Estimates, from a fitted model

Columns: ML-estimated static dielectric constant; ML-estimated shear modulus [GPa]; ML-estimated linear thermal expansion coefficient [10⁻⁶ K⁻¹]; ML-estimated volume modulus [gigapascals]; ML-estimated Debye temperature [kelvin]
Cd₀.₈Zn₀.₂As₂ = 16.5 23 7.2 48 225
PbZr₀.₄₆Ti₀.₅₄O₃ = 334 42 6.7 90 303
Sr₃Fe₃P₄I₄O₂₆ = 10.1 34 10.4 65 357
TlSr2GaCu2O7 = 16.2 53 12.5 110 363
Ba₂Al₂Hg₂S₄O₁₅ = 9.5 26 14.1 50 293
SrGe2(BiO4)2 = 21.4 33 8.4 60 308
FeBi2S4 = 36.3 20 13.0 40 209
DyTaOsO₆ (Pnma, #62) = 21.8 71 5.2 170 386
PdZr₀.₅Ti₀.₅O₃ = 21.8 68 7.5 170 452
RbTa₂GaW₂O₁₁ = 18.5 61 6.2 130 377
Rb₂EuAlSi₄O₁₂ = 6.7 35 9.0 62 407
Ho4Si2Se3O7 = 14.2 57 9.8 120 354
sodium heptafluoroniobate (Na₂NbF₇) = 6.5 16 23.6 26 304
LaPO₃ = 13.9 44 11.5 100 386
PbCSb₂O₈ = 17.5 35 11.9 74 313
tantalum trioxide (TaO₃) = 38.9 90 3.4 150 413